Estimated by a model fitted to DFT

{"formula": "alpha-Al₂O₃", "sg": "R3̄c, No. 167", "case": "complex formed by As replacing Al and Li replacing Al", "xc": "ML-predicted HSE", "remark": "shallow levels aren't counted", "ε(0/1+) − Ev [eV]": 0.74}
{"formula": "HfZrO₄", "sg": "Pc, No. 7", "case": "complex formed by P replacing Zr and W replacing Zr, alloy with ordered site occupancy", "xc": "ML-estimated HSE", "remark": "shallow levels aren't counted", "ε(2+/3+) − Ev [eV]": 3.29}